Machine-learning estimates, not calculations

We ran ML-predicted HSE06 on Se substituting for O paired with the Ca_Hf substitutional defect at nearest-neighbour distance in monoclinic HfO2 and found that its defect-pair binding energy for Ca_Hf(0) + Se_O(+6) → Ca_Hf–Se_O(+6) is 2.15 eV.

When the -2 state of mobile interstitial C in ZrSiO4 in I41/amd (zircon-type) is calculated with surrogate r2SCAN, the migration energy is 1.29 eV.